crystal & theory & free energy of segregation to grain boundaries [eV] \\
\hline
Li-doped Al at 900 K & ML-r2SCAN meta-GGA & -0.20 \\
Y-doped Cu at 750 K & ML-r2SCAN meta-GGA & -1.42 \\
Nb in Pt at 600 K & ML-r2SCAN meta-GGA & -0.07 \\
Be in Cu at 700 K & ML-r2SCAN meta-GGA & -0.40 \\
I-doped Al at 450 K & ML-r2SCAN meta-GGA & -1.81 \\
Al-doped Ta at 900 K & ML-r2SCAN meta-GGA & -0.62 \\
Cl in Ti at 900 K & ML-r2SCAN meta-GGA & -0.36 \\
Pb in Ag at 500 K & ML-r2SCAN meta-GGA & -0.32 \\
F-doped Al at 650 K & ML-r2SCAN meta-GGA & -0.74 \\
K-doped Ta at 700 K & ML-r2SCAN meta-GGA & -1.74 \\
Hf in Au at 800 K & ML-r2SCAN meta-GGA & -0.16 \\
H-doped Ta at 900 K & ML-r2SCAN meta-GGA & -0.58 \\
Tl in hcp Co at 600 K & ML-r2SCAN meta-GGA & -0.83 \\
Fe-doped Pd at 850 K & ML-r2SCAN meta-GGA & -0.08 \\
Sc in hcp Co at 400 K & ML-r2SCAN meta-GGA & -0.76 \\
Y-doped Al at 900 K & ML-r2SCAN meta-GGA & -0.90 \\
Tl-doped Co at 750 K & ML-r2SCAN meta-GGA & -0.91 \\
silicon in hexagonal close-packed cobalt at 450 K & ML-r2SCAN meta-GGA & -0.27 \\
Re-doped Ni at 550 K & ML-r2SCAN meta-GGA & -0.15 \\
Te-doped Rh at 600 K & ML-r2SCAN meta-GGA & -0.92 \\
Cu in Ti at 900 K & ML-r2SCAN meta-GGA & -0.41 \\
Ge-doped Cu at 500 K & ML-r2SCAN meta-GGA & -0.39 \\
N-doped Pd at 400 K & ML-r2SCAN meta-GGA & -0.44 \\
F in Mo at 450 K & ML-r2SCAN meta-GGA & -2.70 \\